README: all listed values are machine-learned estimates of what the stated method would give and should not be cited as calculations or measurements. Some random noise has been added.

The surrogate HSE06 value of the binding energy (cost of moving the two defects far apart, all species neutral) for one Be atom in place of a host Hf atom adjacent to a single C atom replacing O in polar orthorhombic HfO2 is 3.2 eV.
The surrogate r2SCAN+rVV10 result for the relaxed work of separation (impurity left on the energetically preferred surface) of the Pb(111)/Ti-ended 211 MAX-type Ti2AlC(0001) junction incorporating an amount of Cl equivalent to 1.14 ML (remark: this method has passed no lab check, and failed one on pairs that react) is 0.4 J/m2.
The surrogate r2SCAN data give the relaxed separation work (lower of the values for leaving the impurity on the film or on the substrate) for the Fe(110)/Pt-ended PtCoO2(0001) (delafossite structure) boundary decorated with 13.1 Ti atoms per square nanometre (remark: not checked against measurements) as about 5.6 J/m2.
Going by surrogate r2SCAN, the relaxed work of separation for NiAl(110)/Si-ended FeSi-type CoSi(111) with 7.5 atoms/nm² of O between film and substrate (remark: not checked against measurements) should be about 1.2 J/m2.
Turning to AlN (P63mc) containing the Pd_i defect and Au at an interstitial site as nearest neighbours, the surrogate HSE06 binding energy (neutral pair relative to its separate neutral parts, positive if bound) amounts to 3.4 eV.
Within surrogate HSE06, the binding energy (cost of moving the two defects far apart, all species neutral) for the S vacancy with one Ta atom in place of a host Mo atom as its nearest neighbour in MoS2 (P63/mmc) comes to 0.91 eV.
Note that the surrogate r2SCAN segregation energy (minimum dopant energy over interface sites minus its energy within the semiconductor) for the EuSi2 (ThSi2 type)/Si(110) heterointerface hosting a single Ge atom replacing Si (remark: an idealized interface) is about -0.4 eV.
Our surrogate r2SCAN+rVV10 estimate of the relaxed interfacial work of separation for Bi(0001) on BaO-ended BaTiO3(001) (cubic perovskite structure) with Cl impurities at 5.4e14 cm⁻² trapped beneath the film (remark: this method failed a lab check: a work of adhesion's change between two substrates) is about 0.78 J/m2.
The relaxed work of separation (cost per unit area of detaching the film, with the impurity on the more favourable face) obtained with surrogate r2SCAN+rVV10 for Rh(001) on LiNbO3(11-20) (lithium niobate structure) with Cr impurities at 1.1e15 cm⁻² where the two meet (remark: this method failed a lab check: a work of adhesion's change between two substrates) is 3.0 J/m2.
For the bulk-to-interface transfer energy (dopant energy at the best interface site minus that in the semiconductor) for one N atom in an interstitial position at the junction of ZrMo2 and SiGe(001) (remark: an idealized interface), the surrogate r2SCAN value is -2.93 eV.
Using surrogate HSE06, we find that the cluster binding energy (isolated neutral vacancy and dopants minus the neutral cluster) for the BiSn3V complex in Si is 4.1 eV.
The surrogate HSE06 result for the neutral-pair binding energy (positive when the pair is more stable than its separate neutral parts) of interstitial Li in the first coordination shell of interstitial Ta in Cu2O is about 1.6 eV.
